Surrogate-model predictions

monoclinic HfO2 in P21/c, P on the Hf sublattice with Be at a site normally held by Hf as its nearest neighbour | ML-estimated HSE06 (remark: shallow levels aren't counted) | +2/+1 thermodynamic level below the CBM: 5.15 eV